Crystal, Symmetry, Case, Theory, Remark, Result
B4O8Th, Pnma, -, ML-HSE06, -, V/N 8.70 Å^3/atom
Ti2VMo2, C2/m, -, ML-r2SCAN+U, -, Curie–Weiss temperature 98 K
NbPd3Ta2, Pmma, -, ML-r2SCAN, -, reflectivity at 633 nm 64.8 %
Mg2MnNi6VZn2, P-3m1, -, ML-r2SCAN, -, Re εr at 633 nm wavelength -2.6
C22H40N2O4, P-1, -, ML-r2SCAN, -, phonon cutoff frequency 3312 cm-1
Au3BaGaS4, P2_1/c, "Co replacing Ba (Co_Ba), in the growth that favours it most", ML-r2SCAN+rVV10 with HSE06 band edges, further charges may be stable, "E_f(q = +2, EF = E_VBM) 2.46 eV"
MoS3SeTi, P3m1, at 300 K, ML-r2SCAN+rVV10, -, median group velocity vg of the heat carriers 3.35 km/s
Co2Cr, P6_3/mmc, -, ML-r2SCAN, -, dip reflectance 58.9 %
PdSbY, F-43m, -, ML-r2SCAN shifted to the HSE06 gap, -, predicted absorption onset energy minus bandgap 0.947 eV
InNdRh2, Pmma, -, ML-r2SCAN, -, reflectivity at 650 nm 57.5 %
Ag2F(01-11) grown on In4Sn3O12(01-1), -, -, ML-r2SCAN+rVV10, -, dipole potential step across the interface -0.60 eV
GaMn3Ti4, P4/mmm, -, ML-r2SCAN, -, reflectivity at 550 nm 55.4 %
P4SbTe14TlV2, P3m1, -, ML-r2SCAN, -, mean-field ordering temperature 178 K
Ni7Pd16VZn16, P2_1/m, -, ML-r2SCAN, -, vibrational free energy at 200 K 4.7 meV per atom
AuCa2Rh, P2_1/m, -, ML-r2SCAN, -, lowest-energy plasmon 8.4 eV
"YPd3 on Si(001), with segregated In", -, -, ML-r2SCAN with HSE06 band edges, this method failed a lab check, p-SBH 0.58 eV